ML estimates for real and hypothetical materials (not simulated directly)

crystal; symmetry; system; functional; remark; result
Ba₄Y₆Ti₆B₂O₂₁F₁₄; P-1, #2; point defect V_Ti, in the growth environment that most promotes this defect; ML-r2SCAN with HSE06 band edges; further charges may be stable; defect formation enthalpy with the Fermi energy at midgap 4.90 eV
Cs2CuVS4; Fddd; interstitial Zn, in the growth that favours it most; ML-r2SCAN+rVV10 with HSE06 band edges; further charges may be stable; defect formation enthalpy with the Fermi energy at midgap 1.96 eV
Zn4Se3S; R3m; interstitial Fe; an ML model of the study of a defect (r2SCAN, against HSE06's band edges); further charges may be stable; mid-gap defect formation energy in the most favourable chemical-potential limit 2.17 eV
Li2CdIn2S5; Cm; Sc on S's site; an ML model of the study of a defect (r2SCAN, against HSE06's band edges); further charges may be stable; mid-gap defect formation energy in the most favourable chemical-potential limit 2.62 eV
Ag₂ZnSiSe₂S₂; C2, #5; point defect V_Zn, in the growth environment that most promotes this defect; ML-r2SCAN with HSE06 band edges; further charges may be stable; defect formation enthalpy with the Fermi energy at midgap 0.44 eV
MgHg2CdTe4; I-42m; Ni on Cd's site, in the growth that favours it most; ML-r2SCAN+rVV10 with HSE06 band edges; further charges may be stable; defect formation enthalpy with the Fermi energy at midgap 0.78 eV
zinc diphosphide; P4₃2₁2, #96; point defect Si_P, in the growth environment that most promotes this defect; ML-r2SCAN with HSE06 band edges; further charges may be stable; defect formation enthalpy with the Fermi energy at midgap 1.31 eV
rock salt aluminum nitride; -; point defect Si_Al, in the growth environment that most promotes this defect; ML-r2SCAN with HSE06 band edges; further charges may be stable; defect formation enthalpy with the Fermi energy at midgap 2.13 eV
PbSiC2; R3m; Si vacancy, in the growth that favours it most; ML-r2SCAN with HSE06 band edges; further charges may be stable; defect formation enthalpy with the Fermi energy at midgap 3.30 eV
CaSnTeO₆; P2/m, #10; point defect V_O, in the growth environment that most promotes this defect; ML-r2SCAN with HSE06 band edges; further charges may be stable; defect formation enthalpy with the Fermi energy at midgap 1.61 eV
CaFe2O4-type strontium indate; -; point defect N_O, in the growth environment that most promotes this defect; ML-r2SCAN with HSE06 band edges; further charges may be stable; defect formation enthalpy with the Fermi energy at midgap 2.74 eV
MgHg₂S₃; Imm2, #44; point defect Hᵢ; an ML model of the study of a defect (r2SCAN+rVV10, against HSE06's band edges); further charges may be stable; mid-gap defect formation energy in the most favourable chemical-potential limit 0.71 eV